At the ML-HSE06+SOC level, CdS/In0.9375Al0.0625As0.8125Sb0.1875 on GaSb(110) (remark: this method failed a lab check) shows a valence band lineup (CdS measured from In0.9375Al0.0625As0.8125Sb0.1875) of -1.44 eV.
According to ML-HSE06+SOC, the junction between InxGa1−xSb (x = 0.25) and GaSb (substrate: In0.375Ga0.625Sb(110)) (remark: this method failed a lab check) has a valence band lineup (In0.25Ga0.75Sb measured from GaSb) of -0.04 eV.
At the ML-HSE06+SOC level, the junction between In0.4375Al0.5625As0.375P0.625 and InxAl1−xAs (x = 0.1875) (substrate: GaAs(001)) (remark: this method failed a lab check) shows a valence band lineup (In0.4375Al0.5625As0.375P0.625 measured from In0.1875Al0.8125As) of -0.17 eV.
According to ML-HSE06+SOC, the junction between GaAs1−xPx (x = 0.0625) and AlP1−xSbx (x = 0.125) (substrate: GaAs(110)) (remark: this method failed a lab check) has a valence band lineup (GaAs0.9375P0.0625 measured from AlP0.875Sb0.125) of 0.53 eV.
According to ML-HSE06+SOC, the junction between HgxZn1−xSe (x = 0.3125) and Hg0.125Mg0.875S0.6875Te0.3125 (substrate: Cd0.4375Mg0.5625S(001)) (remark: this method failed a lab check) has a valence band lineup (Hg0.3125Zn0.6875Se measured from Hg0.125Mg0.875S0.6875Te0.3125) of 0.19 eV.
According to ML-HSE06+SOC, AlAs0.3125P0.6875/In0.1875Ga0.8125As0.625P0.375 on GaAs0.8125P0.1875(001) (remark: this method failed a lab check) has a valence band lineup (AlAs0.3125P0.6875 measured from In0.1875Ga0.8125As0.625P0.375) of -0.73 eV.
According to ML-HSE06+SOC, the junction between AlxGa1−xSb (x = 0.75) and Al0.75Ga0.25P0.3125Sb0.6875 (substrate: GaSb(001)) (remark: this method failed a lab check) has a valence band lineup (Al0.75Ga0.25Sb measured from Al0.75Ga0.25P0.3125Sb0.6875) of 0.09 eV.
According to ML-HSE06+SOC, the junction between In0.625Ga0.375As0.0625P0.9375 and In0.0625Al0.5Ga0.4375As (substrate: GaAs(001)) (remark: this method failed a lab check) has a valence band lineup (In0.625Ga0.375As0.0625P0.9375 measured from In0.0625Al0.5Ga0.4375As) of -0.13 eV.
According to ML-HSE06+SOC, the junction between Al0.25Ga0.75As0.6875P0.3125 and GaAs1−xPx (x = 0.3125) (substrate: GaAs(001)) (remark: this method failed a lab check) has a valence band lineup (Al0.25Ga0.75As0.6875P0.3125 measured from GaAs0.6875P0.3125) of -0.15 eV.
At the ML-HSE06+SOC level, the junction between InxGa1−xSb (x = 0.75) and InxGa1−xSb (x = 0.875) (substrate: GaSb(001)) (remark: this method failed a lab check) shows a valence band lineup (In0.75Ga0.25Sb measured from In0.875Ga0.125Sb) of -0.04 eV.
According to ML-HSE06+SOC, the junction between AlSb and AlxGa1−xSb (x = 0.5625) (substrate: AlAs0.625Sb0.375(001)) (remark: this method failed a lab check) has a valence band lineup (AlSb measured from Al0.5625Ga0.4375Sb) of -0.21 eV.
According to ML-HSE06+SOC, the junction between ZnxCd1−xSe (x = 0.5) and Al0.3125Ga0.6875As0.25Sb0.75 (substrate: In0.75Al0.25As(001)) (remark: this method failed a lab check) has a valence band lineup (Zn0.5Cd0.5Se measured from Al0.3125Ga0.6875As0.25Sb0.75) of -1.25 eV.
According to ML-HSE06+SOC, Hg0.3125Zn0.6875S/In0.4375Al0.5625As on InAs(001) (remark: this method failed a lab check) has a valence band lineup (Hg0.3125Zn0.6875S measured from In0.4375Al0.5625As) of -0.48 eV.
According to ML-HSE06+SOC, the junction between In0.5Ga0.5As0.8125P0.1875 and In0.25Al0.75As0.6875Sb0.3125 (substrate: InP(001)) (remark: this method failed a lab check) has a valence band lineup (In0.5Ga0.5As0.8125P0.1875 measured from In0.25Al0.75As0.6875Sb0.3125) of -0.05 eV.
According to ML-HSE06+SOC, AlN/In0.0625Al0.3125Ga0.625N on GaN(0001) (remark: this method failed a lab check) has a valence band lineup (AlN measured from In0.0625Al0.3125Ga0.625N) of -0.37 eV.
At the ML-HSE06+SOC level, In0.9375Al0.0625As0.1875P0.8125/AlAs0.125P0.375Sb0.5 on GaSb(001) (remark: this method failed a lab check) shows a valence band lineup (In0.9375Al0.0625As0.1875P0.8125 measured from AlAs0.125P0.375Sb0.5) of -0.22 eV.
According to ML-HSE06+SOC, In0.1875Ga0.8125P/In0.125Al0.875P on GaAs(001) (remark: this method failed a lab check) has a valence band lineup (In0.1875Ga0.8125P measured from In0.125Al0.875P) of 0.48 eV.
At the ML-HSE06+SOC level, In0.25Al0.75As0.4375P0.5625/Al0.125Ga0.875As0.75P0.25 on GaAs(001) (remark: this method failed a lab check) shows a valence band lineup (In0.25Al0.75As0.4375P0.5625 measured from Al0.125Ga0.875As0.75P0.25) of -0.50 eV.
According to ML-HSE06+SOC, Zn0.0625Cd0.9375Se/MgSe0.5Te0.5 on Zn0.125Cd0.875Se(001) (remark: this method failed a lab check) has a valence band lineup (Zn0.0625Cd0.9375Se measured from MgSe0.5Te0.5) of -0.01 eV.
At the ML-HSE06+SOC level, In0.4375Ga0.5625As/GaAs0.875Sb0.125 on InP(001) (remark: this method failed a lab check) shows a valence band lineup (In0.4375Ga0.5625As measured from GaAs0.875Sb0.125) of -0.23 eV.
At the ML-HSE06+SOC level, the junction between InxGa1−xN (x = 0.375) and Mg0.125Cd0.125Zn0.75O (substrate: AlN(0001)) (remark: this method failed a lab check) shows a valence band lineup (In0.375Ga0.625N measured from Mg0.125Cd0.125Zn0.75O) of 0.38 eV.
At the ML-HSE06+SOC level, Al0.625Ga0.375As/Al0.1875Ga0.8125P on GaSb(110) (remark: this method failed a lab check) shows a valence band lineup (Al0.625Ga0.375As measured from Al0.1875Ga0.8125P) of -0.03 eV.
At the ML-HSE06+SOC level, the junction between In0.1875Ga0.8125As0.375P0.625 and Al0.875Ga0.125As0.5625P0.4375 (substrate: Ge(110)) (remark: this method failed a lab check) shows a valence band lineup (In0.1875Ga0.8125As0.375P0.625 measured from Al0.875Ga0.125As0.5625P0.4375) of 0.40 eV.
According to ML-HSE06+SOC, MgTe/CdSe0.375Te0.625 on Cd0.375Mg0.625Te(001) (remark: this method failed a lab check) has a valence band lineup (MgTe measured from CdSe0.375Te0.625) of -0.52 eV.